Surrogate-model predictions

{"compound": "P6/mmm TaB2(10-11) on P6/mmm YCo5(11-21)", "method": "ML-predicted r2SCAN+rVV10", "ideal work of separation (W_sep) [J/m^2]": 4.04}
{"compound": "orthorhombic P(010)/orthorhombic CaBr2(110)", "method": "ML-predicted r2SCAN+rVV10", "ideal work of separation (W_sep) [J/m^2]": 0.18}
{"compound": "tetragonal V3B2(201)/hexagonal MgB2(10-10)", "method": "ML-predicted r2SCAN+rVV10", "ideal work of separation (W_sep) [J/m^2]": 5.08}
{"compound": "MoSi2-type TaNi2(001)/orthorhombic SrNbO3(101)", "method": "ML-predicted r2SCAN+rVV10", "ideal work of separation (W_sep) [J/m^2]": 2.48}
{"compound": "orthorhombic FeAl6(001)/rhombohedral Ge4As2Te7(0001)", "method": "ML-predicted r2SCAN+rVV10", "remark": "this method failed a lab check: work of separation", "ideal work of separation (W_sep) [J/m^2]": 0.99}
{"compound": "L10 NbIr(100)/TaN(11-20) (P-6m2)", "method": "ML-predicted r2SCAN+rVV10", "ideal work of separation (W_sep) [J/m^2]": 4.98}
{"compound": "hexagonal MoSe2(0001)/cubic Cs2TeCl6(111)", "method": "ML-predicted r2SCAN+rVV10", "ideal work of separation (W_sep) [J/m^2]": 0.24}
{"compound": "rock-salt NdS(100)/cubic CdS(110)", "method": "ML-predicted r2SCAN+rVV10", "remark": "this method failed a lab check: work of separation", "ideal work of separation (W_sep) [J/m^2]": 1.01}
{"compound": "hexagonal Cr2AlC(10-10)/cubic Pd3Sn(110)", "method": "ML-predicted r2SCAN+rVV10", "ideal work of separation (W_sep) [J/m^2]": 2.6}
{"compound": "Pnma Sr3SiO(100) on Ama2 Sr2SnS4(100)", "method": "ML-predicted r2SCAN+rVV10", "ideal work of separation (W_sep) [J/m^2]": 1.37}
{"compound": "fcc Al(110)/hexagonal Pt2B(10-10)", "method": "ML-predicted r2SCAN+rVV10", "ideal work of separation (W_sep) [J/m^2]": 3.11}
{"compound": "fcc Ni(100)/hexagonal YCu5(10-10)", "method": "ML-predicted r2SCAN+rVV10", "ideal work of separation (W_sep) [J/m^2]": 3.76}
{"compound": "cubic SrTiO3(110)/cubic RbCaF3(110)", "method": "ML-predicted r2SCAN+rVV10", "ideal work of separation (W_sep) [J/m^2]": 1.15}
{"compound": "cubic TiIr3(110)/fcc Ac(111)", "method": "ML-predicted r2SCAN+rVV10", "ideal work of separation (W_sep) [J/m^2]": 3.96}
{"compound": "cubic ScB12(110)/orthorhombic Sc2S3(001)", "method": "ML-predicted r2SCAN+rVV10", "remark": "this method failed a lab check: work of separation", "ideal work of separation (W_sep) [J/m^2]": 1.75}
{"compound": "cubic ZrMo2(100)/cubic PtAl(100)", "method": "ML-predicted r2SCAN+rVV10", "ideal work of separation (W_sep) [J/m^2]": 3.43}